rhombohedral NaPaP2 [R-3m] by ML-r²SCAN => formation energy -1.04 eV per atom